Machine-learning estimates, not calculations

According to ML-predicted r2SCAN+rVV10, a Ni3Se2 (10-11)/YPd3 (100) junction has a work of separation of 2.37 J/m².
According to ML-predicted r2SCAN+rVV10, a CsPbCl3 (110)/BaO (100) junction has a work of separation of 0.35 J/m².
According to ML-predicted r2SCAN+rVV10, a Hf (0001)/Pd2Si (10-10) junction has a work of separation of 4.24 J/m².
At the ML-predicted r2SCAN+rVV10 level, Fm-3m PbS(100) on C2/m Ga4GeO8(20-1) shows a work of separation of 0.4 J/m².
According to ML-predicted r2SCAN+rVV10, Mg(0001) on PbF2(110) (fluorite structure) (remark: this method failed a lab check: a work of adhesion's change between two substrates) has a work of separation of 0.77 J/m².
According to ML-predicted r2SCAN+rVV10, a Re (0001) coating on BeAl2O4 (101) (remark: this method failed a lab check: a work of adhesion's change between two substrates) has a work of separation of 1.68 J/m².
According to ML-predicted r2SCAN+rVV10, a Rb2PtC2 (10-10)/Ba3GeO (010) junction has a work of separation of 0.56 J/m².
According to ML-predicted r2SCAN+rVV10, P63/mmc Ti2GaN(0001) on I-42d MgSiAs2(100) (remark: this method failed a lab check: work of separation) has a work of separation of 3.48 J/m².